Machine-learning estimates, not calculations

wurtzite GaN (P63mc), Ca on Ga's site next to Y on Ga's site; ML-HSE06 (remark: shallow levels aren't counted); ε(+1/0) above the valence band maximum 0.11 eV
HfZrO4 (Pc), interstitial C next to interstitial Co, an ordered alloy; estimated HSE06 (remark: shallow levels aren't counted); -3/-4 level relative to the VBM 5.56 eV
monoclinic ZrO2 (P21/c), La_Zr-Fe_i pair; estimated HSE06 (remark: shallow levels aren't counted); ε(+3/+2) above the valence band maximum 0.35 eV
α-Al2O3 (R-3c), nearest-neighbour configuration of substitutional Sn on the Al site and a vacant O site; surrogate HSE06 (remark: shallow levels aren't counted); (+3/+1) level measured from the valence band maximum 2.32 eV
silicon, substitutional Li on the Si sublattice next to interstitial Cr; surrogate HSE06 (remark: shallow levels aren't counted); (+1/0) level measured from the valence band maximum 0.35 eV
4H-SiC, N at an interstitial site in the first coordination shell of the Al-on-Si substitution; ML-predicted HSE06 (remark: shallow levels aren't counted); position of the +2/+1 level above the VBM 0.15 eV
w-AlN, nearest-neighbor pair of a beryllium atom occupying an aluminum site and aluminum in place of one nitrogen atom; ML-HSE06 (remark: shallow levels aren't counted); -1/-2 charge-state transition energy above the VBM 4.82 eV
α-quartz SiO2, Cd_Si-Zr_Si complex; surrogate HSE06 (remark: shallow levels aren't counted); energy of the -1/-2 transition above the valence band top 3.2 eV